Predictions of a model fitted to DFT for possibly hypothetical materials (not calculations)

Formula  Symmetry  System  Theory  Result
Ni5SbS2  I4/mmm  -  ML-DFT-r2SCAN  Q_LSP (−ε′/ε″) at 633 nm 0.30
Sc20Al5Fe2Ni10Rh3  R3m  -  ML-DFT-r2SCAN  mean imaginary dielectric constant ε₂ due to interband transitions at wavelengths of 800 to 2500 nm 37.1
GaScTeO6  P-31c  -  ML-r2SCAN shifted to the HSE06 gap  long-wavelength refractive index 1.93
Cs2Te2S  Pnma  at 300 kelvin  ML-DFT-r2SCAN  heat-carrier mean free path (median) 9.3 nm
Co9H13Cl5O3  P-1  -  ML-DFT-HSE06  predicted minimum direct energy gap 3.26 eV
Y8SnZn2  C2/m  -  ML-DFT-r2SCAN  crystal binding energy relative to isolated atoms 3.84 eV atom⁻¹
Al2AuCuTe4  I-4  -  ML-r2SCAN+rVV10 and r2SCAN  wavenumber of the most intense infrared band 307 1/cm
PdGa2Mn  P4/mmm  -  ML-DFT-r2SCAN  lowest-energy plasmon 15.4 eV